Estimates, from a fitted model

# ML-estimated melting point [K]; ML-estimated formation enthalpy [eV/atom]
Ce2In7, 1337 -0.49
K2PbO2, 965 -1.4
Tb2Bi5, 1125 -0.60
Ca3Ga4Se9, 1219 -1.3
Ta2O, 2598 -1.4
SbF5, 374 -2.3
Zn2BePt, 1381 -0.45
LaRu, 1504 -0.23
MgS2, 1290 -1.2
orthorhombic PrYO3 (space group Pnma), 2438 -3.8
Eu2Bi3S2, 1280 -1.2
Ca2LaFe5O11, 1748 -2.4
Rb3LaF6, 1217 -3.5
CaZrSi3O9, 1903 -3.4
InCl3, 681 -1.4
tetragonal Na4SnTe3 (space group I4/mcm), 982 -0.80
NGe, 1425 -0.18
P2Se, 680 -0.14
DyAl4, 1385 -0.36
Sr2Pr4GdBO11, 2103 -3.5
Ba0.25Pb0.75O1.968, 1393 -1.3
Tl3Te3As, 573 -0.22
NaLaTe2, 1447 -1.6
LaGaSb2, 1308 -0.79
Nb5P3, 2432 -0.9
NaLi3, 410 -0.01
CrH2, 972 -0.05
BaSi4, 1318 -0.29
Ga2PtBr8, 491 -0.8
hexagonal SmRu5 (space group P6/mmm), 2083 0.00
AuSeBr7, 384 -0.19